Surrogate-model predictions

estimated r2SCAN+rVV10 gives hexagonal Nb3Se4(10-10) on tetragonal InBi(001) a work per unit area to separate the interface into two free surfaces of 0.8 J/m2.

estimated r2SCAN+rVV10 gives Fm-3m ZrN(100) on Cmce KO(010) (remark: this method failed a lab check: work of separation) a work per unit area to separate the interface into two free surfaces of 0.9 J/m2.

estimated r2SCAN+rVV10 predicts that bcc W(100) on trigonal AgScSe2(10-10) (remark: this method failed a lab check: work of separation) has a work per unit area to separate the interface into two free surfaces of 2.6 J/m2.

estimated r2SCAN+rVV10 gives P-3m1 BaMg2Sb2(0001) on P21 Te2O5(100) a work per unit area to separate the interface into two free surfaces of 2.5 J/m2.

estimated r2SCAN+rVV10 gives cubic ScAl3(110) on L12 NbIr3(100) a work per unit area to separate the interface into two free surfaces of 5 J/m2.

estimated r2SCAN+rVV10 predicts that R-3m PtTe(0001) on Pm-3m BaNbO3(100) has a work per unit area to separate the interface into two free surfaces of 1.2 J/m2.

estimated r2SCAN+rVV10 gives orthorhombic ZrSi(111) on tetragonal PbTiO3(210) (remark: this method failed a lab check: work of separation) a work per unit area to separate the interface into two free surfaces of 1.6 J/m2.

estimated r2SCAN+rVV10 gives cubic PtSn2(111) on rhombohedral RbTmO2(10-14) (remark: this method failed a lab check: work of separation) a work per unit area to separate the interface into two free surfaces of 0.7 J/m2.

estimated r2SCAN+rVV10 gives hexagonal LiPd(10-10) on tetragonal BaNb4O6(001) a work per unit area to separate the interface into two free surfaces of 2 J/m2.

estimated r2SCAN+rVV10 predicts that hexagonal Sr(0001) on orthorhombic Pt3Ge2(001) has a work per unit area to separate the interface into two free surfaces of 2.3 J/m2.

estimated r2SCAN+rVV10 predicts that tetragonal CuMnAs(100) on cubic LaRh2(100) has a work per unit area to separate the interface into two free surfaces of 2.9 J/m2.

estimated r2SCAN+rVV10 predicts that trigonal SiO2(10-11) on cubic Mg2Sn(110) has a work per unit area to separate the interface into two free surfaces of 2.3 J/m2.

estimated r2SCAN+rVV10 gives Pnma Ni2Ge(100) on Cmcm ZrTe5(010) a work per unit area to separate the interface into two free surfaces of 0.9 J/m2.

estimated r2SCAN+rVV10 predicts that hexagonal WB2(0001) on body-centered tetragonal In(101) has a work per unit area to separate the interface into two free surfaces of 2.7 J/m2.

estimated r2SCAN+rVV10 predicts that cubic V3Sn(110) on orthorhombic Ca2SiO4(100) (remark: this method failed a lab check: work of separation) has a work per unit area to separate the interface into two free surfaces of 1.9 J/m2.

estimated r2SCAN+rVV10 predicts that Fm-3m Pb(110) on Pnma Cr3C2(001) has a work per unit area to separate the interface into two free surfaces of 2.1 J/m2.

estimated r2SCAN+rVV10 predicts that Cu3Au(111) on Sc2Si2O7(110) (thortveitite structure) (remark: this method failed a lab check: a work of adhesion's change between two substrates) has a reversible work per unit area to separate the interface into two free surfaces of 0.8 J/m2.

estimated r2SCAN+rVV10 gives cubic CdSe(100) on hexagonal SrAgP(10-10) a work per unit area to separate the interface into two free surfaces of 1.4 J/m2.

estimated r2SCAN+rVV10 predicts that orthorhombic PtGe(011) on rhombohedral TlErS2(0001) (remark: this method failed a lab check: work of separation) has a work per unit area to separate the interface into two free surfaces of 0.4 J/m2.

estimated r2SCAN+rVV10 predicts that cubic TiN(100) on trigonal Ge2As2Te5(0001) (remark: this method failed a lab check: work of separation) has a work per unit area to separate the interface into two free surfaces of 0.7 J/m2.

estimated r2SCAN+rVV10 gives I4/mmm TiAl3(001) on I4/mmm Ba2ZrO4(001) (remark: this method failed a lab check: work of separation) a work per unit area to separate the interface into two free surfaces of 1.1 J/m2.

estimated r2SCAN+rVV10 gives cubic Ca(111) on AlB2-type YbSi2(10-11) a work per unit area to separate the interface into two free surfaces of 1.5 J/m2.

estimated r2SCAN+rVV10 gives P6/mmm FeSn(0001) on Fm-3m PtSn2(110) a work per unit area to separate the interface into two free surfaces of 2.1 J/m2.

estimated r2SCAN+rVV10 gives cubic Ti2C(110) on cubic CsAu(110) (remark: this method failed a lab check: work of separation) a work per unit area to separate the interface into two free surfaces of 1.5 J/m2.

estimated r2SCAN+rVV10 predicts that hexagonal CuS(0001) on cubic HfRu(110) has a work per unit area to separate the interface into two free surfaces of 3.6 J/m2.

estimated r2SCAN+rVV10 predicts that trigonal La2O2S(01-11) on orthorhombic AgCuS(010) has a work per unit area to separate the interface into two free surfaces of 0.8 J/m2.

estimated r2SCAN+rVV10 predicts that fcc Rh(110) on orthorhombic HfSi2(021) has a work per unit area to separate the interface into two free surfaces of 4.9 J/m2.

estimated r2SCAN+rVV10 predicts that P63/mmc NbSe2(0001) on Pna21 ZnSiN2(100) (remark: this method failed a lab check: work of separation) has a work per unit area to separate the interface into two free surfaces of 0.8 J/m2.

estimated r2SCAN+rVV10 predicts that trigonal Ti2O(0001) on A15 Nb3Te(111) has a work per unit area to separate the interface into two free surfaces of 4.3 J/m2.

estimated r2SCAN+rVV10 predicts that Pnma GdGaO3(001) on Pnma CaSnO3(001) has a work per unit area to separate the interface into two free surfaces of 3.5 J/m2.

estimated r2SCAN+rVV10 gives orthorhombic SrCaSi(001) on orthorhombic Sr2Si(001) a work per unit area to separate the interface into two free surfaces of 1.5 J/m2.

estimated r2SCAN+rVV10 gives Im-3m Nb(100) on Fm-3m Fe3Al(110) a work per unit area to separate the interface into two free surfaces of 3.9 J/m2.